ML estimates (not first-principles results)

Compound  Symmetry  System  Method  Result
Ni2ZrO4  P4322  -  ML-r²SCAN  isotropic average of the lattice thermal conductivity tensor at room temperature without isotopic disorder (phonon Boltzmann equation, r2SCAN meta-GGA) 9.2 W/m-K
GaSiS  R-3m  temperature: 300  ML-r²SCAN+D4  isotropic average of the lattice thermal conductivity tensor at room temperature without isotopic disorder (phonon Boltzmann equation, r2SCAN meta-GGA) 28.6 W/m-K
Be2InPS2  Cmc2_1  temperature: 300  ML-r²SCAN+rVV10  isotropic average of the lattice thermal conductivity tensor at room temperature without isotopic disorder (phonon Boltzmann equation, r2SCAN meta-GGA) 21.7 W/m-K
Zn2B10H10  P6422  at 300 K  ML-r²SCAN  monoisotopic lattice thermal conductivity 1.42 W/m-K
AgScTiS4  C2  at 300 K  ML-r²SCAN  monoisotopic lattice thermal conductivity 1.24 W/m-K
CaYPS  R3m  temperature: 300 K  ML-r²SCAN+rVV10  monoisotopic lattice thermal conductivity 11.3 W/m-K
Ca4SiP4  P4_2/nmc  temperature: 300 K  ML-r²SCAN  monoisotopic lattice thermal conductivity 4.7 W/m-K
NaMgAlP2  P2/m  temperature: 300  ML-r²SCAN  isotropic average of the lattice thermal conductivity tensor at room temperature without isotopic disorder (phonon Boltzmann equation, r2SCAN meta-GGA) 4.0 W/m-K
Ba5C3Se4S9  C2/c  -  ML-r²SCAN  isotropic average of the lattice thermal conductivity tensor at room temperature without isotopic disorder (phonon Boltzmann equation, r2SCAN meta-GGA) 0.58 W/m-K
Nd3NiAlS7  P6_3  temperature: 300 K  ML-r²SCAN  monoisotopic lattice thermal conductivity 1.82 W/m-K
MnLaGaS4  I-4  temperature: 300 K  ML-r²SCAN+rVV10  monoisotopic lattice thermal conductivity 1.97 W/m-K
CaCl2  C2/m  at 300 K  ML-r²SCAN+rVV10  monoisotopic lattice thermal conductivity 2.63 W/m-K
Sr2CaO3  C2/c  temperature: 300  ML-r²SCAN  isotropic average of the lattice thermal conductivity tensor at room temperature without isotopic disorder (phonon Boltzmann equation, r2SCAN meta-GGA) 4.8 W/m-K
strontium gallate (SrGa2O4)  P2_1  temperature: 300 K  ML-r²SCAN  monoisotopic lattice thermal conductivity 2.01 W/m-K
NaLaScAsO6  Pc  -  ML-r²SCAN  isotropic average of the lattice thermal conductivity tensor at room temperature without isotopic disorder (phonon Boltzmann equation, r2SCAN meta-GGA) 3.6 W/m-K
BeVO4·H2O  C2/c  temperature: 300 K  ML-r²SCAN+U  monoisotopic lattice thermal conductivity 5.0 W/m-K
TiSnO4  I-4  -  ML-r²SCAN  isotropic average of the lattice thermal conductivity tensor at room temperature without isotopic disorder (phonon Boltzmann equation, r2SCAN meta-GGA) 3.4 W/m-K
GaVO3  R3c  -  ML-r²SCAN  isotropic average of the lattice thermal conductivity tensor at room temperature without isotopic disorder (phonon Boltzmann equation, r2SCAN meta-GGA) 9.8 W/m-K
N2PdO4  P4/ncc  temperature: 300 K  ML-r²SCAN  monoisotopic lattice thermal conductivity 3.6 W/m-K
LiAlGeO4  P4_122  temperature: 300 K  ML-r²SCAN+U  monoisotopic lattice thermal conductivity 21.0 W/m-K
Ba2MgS3  Pnma  temperature: 300 K  ML-r²SCAN+rVV10  monoisotopic lattice thermal conductivity 2.56 W/m-K
Zn2SnSiP4  I-42m  temperature: 300 K  ML-r²SCAN  monoisotopic lattice thermal conductivity 31.9 W/m-K
cadmium thioindate (CdIn2S4)  C2/c  temperature: 300 K  ML-r²SCAN+rVV10  monoisotopic lattice thermal conductivity 2.21 W/m-K
Rb3Sr3CaNd3S10  P6_3/mmc  temperature: 300 K  ML-r²SCAN+rVV10  monoisotopic lattice thermal conductivity 2.66 W/m-K